Neural-network predictions (not first-principles results):

Within ML-r2SCAN+rVV10, Ni(001) on La2SiO5(−101) (X1 oxyorthosilicate structure) (remark: this method failed a lab check) is found to have a work of separation of 1.37 J/m².